Surrogate-model predictions (not first-principles results).

ML-r²SCAN run on MgB2Mo8PbO29 (space group P21, No. 4) finished: shear sound velocity = 2.47 km s⁻¹
ML-r²SCAN run on La2Ag3InGa4 (space group P-4m2, No. 115) finished: shear sound velocity = 2.18 km s⁻¹